According to ML-HSE06 + spin-orbit coupling, the AlGaSb (Al content 62.5%)–In0.375Al0.625As0.4375Sb0.5625 heterointerface grown on InAs(001) (remark: this method failed a lab check) has a barrier height for holes going from Al0.625Ga0.375Sb to In0.375Al0.625As0.4375Sb0.5625 of 0.3 eV.

According to ML-HSE06 + spin-orbit coupling, the InAlP (In content 93.75%)–ZnMgSe (Zn content 6.25%) heterointerface grown on Zn0.75Cd0.25Se(001) (remark: this method failed a lab check) has a barrier height for holes going from In0.9375Al0.0625P to Zn0.0625Mg0.9375Se of 1.3 eV.